# Estimates from a network trained on simulations for real and hypothetical materials (not simulated directly)

At the ML-r2SCAN with HSE06 band edges level, Ge(001) with a Zr<sub>2</sub>Pd overlayer (remark: this method failed a lab check) shows a Φ<sub>Bn</sub> of 0.42 eV. According to ML-HSE06, the (111) spinel MgY<sub>2</sub>Te<sub>4</sub> surface (from the bulk band edges) has an ionization potential (IP) of 5.06 eV. At the ML-r2SCAN+rVV10 level, 2L-Co<sub>2</sub>Ga<sub>2</sub>S<sub>5</sub> (remark: this method failed a lab check) shows a separation energy per unit area of 0.307 J/m^2. At the ML-r2SCAN level, crystalline Cr3Nb on amorphous HfO2 (remark: a learned potential made the glass; this method failed a lab check) shows an effective workfunction Φ<sub>eff</sub> of 3.86 eV. At the ML-r2SCAN level, ZrCaGe<sub>2</sub>O<sub>7</sub> in C2, no. 5 (absolute temperature 300 K) shows an isotope-pure lattice thermal conductivity (LTC) of 2.10 W/(m·K). According to ML-r2SCAN, V<sub>2</sub>Al<sub>6</sub>TeO<sub>16</sub> in R3m, no. 160 has a static dielectric constant κ of 11.8. At the ML model of a dielectric-dependent hybrid + spin-orbit coupling level, a SrZrO<sub>3</sub>/BiY<sub>0.5</sub>Al<sub>0.5</sub>O<sub>3</sub> heterostructure, coherently strained to (001)-oriented KTaO<sub>3</sub> (remark: this method failed a lab check) shows a conduction-band offset (BiAl<sub>0.5</sub>Y<sub>0.5</sub>O<sub>3</sub> minus SrZrO<sub>3</sub>) of -1.41 eV. According to ML-HSE06, Ti<sub>4</sub>AlY<sub>5</sub> in I4, no. 79 has a predicted E<sub>gap</sub> of 0.00 eV. At the ML-r2SCAN level, amorphous Y75Zr25 oxide (remark: a learned potential made the glass) shows a low-frequency dielectric constant of 19.9. According to ML-r2SCAN, Hf<sub>5</sub>BN<sub>4</sub> in C2/m, no. 12 has a shear modulus μ of 168 GPa. At the ML-r2SCAN level, BiSO<sub>3</sub>F in P2<sub>1</sub>/m, no. 11 shows a m<sub>e</sub>* of 0.97 m_0. At the ML-r2SCAN+rVV10 with HSE06 band edges level, a Nb dopant on a Hf site in TiHf<sub>2</sub>S<sub>6</sub> in C2/m, no. 12 (at the allowed chemical potentials that minimize its formation energy) (remark: further charges may be stable) shows a defect formation energy at mid-gap of 0.29 eV.